Learned estimates of DFT results for materials that may not exist

ML-RPBE run on monoclinic N5 Ti6 (C2/m), (131) slab finished: RPBE-calculated chlorine adsorption energy ΔE_Cl* = -2.0 eV
ML-RPBE run on monoclinic B2 Ni1 Ta1 (C2/m), (11-2) slab finished: adsorption energy of OH calculated with the RPBE functional = -1.0 eV
ML-RPBE run on RbPr3Te4 (Pm-3m), (100) surface finished: RPBE-calculated oxygen adsorption energy ΔE_O* = -0.7 eV
an ML model of the study of adsorption in HSE06+D4 (starting from r2SCAN's structures) run on monoclinic Ca4 Cu4 Ni1 O9 (Cm), (010) slab finished: HSE06-D4 adsorption energy of OH = 0.4 eV
an ML model of the study of adsorption in HSE06 (starting from r2SCAN's structures) run on tetragonal ordered FeGa0.5Al0.5 (I4/mmm), (101) slab finished: HSE06-calculated hydrogen adsorption energy ΔE_H = -0.6 eV
ML-r2SCAN meta-GGA run on tetragonal Ir8 Mn1 (I4/mmm), (301) slab finished: CO adsorption energy (r2SCAN) = -2.3 eV
an ML model of the study of adsorption in HSE06+D4 (starting from r2SCAN's structures) run on hexagonal Ga3 Rh1 Ta2 (P6_3/mmc), (10-10) slab finished: ΔE_S* (HSE06+D4) = -3.0 eV
ML-RPBE run on monoclinic Ag2 Ba8 Pd1 (C2/m), (10-1) slab finished: RPBE-calculated carbon adsorption energy ΔE_C* = 3.0 eV
ML-RPBE run on orthorhombic O3 U1 Y1 (Pnma), (121) slab finished: RPBE-calculated hydrogen adsorption energy ΔE_H* = -0.6 eV
ML-RPBE run on La4Al (C2/m), (001) surface finished: RPBE-calculated oxygen adsorption energy ΔE_O* = -2.8 eV
ML-RPBE run on orthorhombic Ni4 Sb1 Sm1 (Cmcm), (130) slab finished: adsorption energy of COOH calculated with the RPBE functional = -1.4 eV
an ML model of the study of adsorption in HSE06+D4 (starting from r2SCAN's structures) run on Ni2AuBi6 (P21/c), (120) surface finished: ΔE_S* (HSE06+D4) = -0.6 eV
ML-RPBE run on monoclinic Ba1 In1 Ni1 Pd1 Sn1 (Cm), (010) slab finished: adsorption energy of CO calculated with the RPBE functional = -1.5 eV
ML-RPBE run on orthorhombic Ag2 Al5 Sr1 (Immm), (103) slab finished: RPBE-calculated hydrogen adsorption energy ΔE_H* = -0.2 eV
ML-r2SCAN meta-GGA run on Heusler Ni2LiSn, (110) slab finished: HCOO adsorption energy (r2SCAN) = -2.3 eV
ML-r2SCAN meta-GGA run on ZrTi2Rh (Cmcm), (130) surface finished: CO adsorption energy (r2SCAN) = -3.5 eV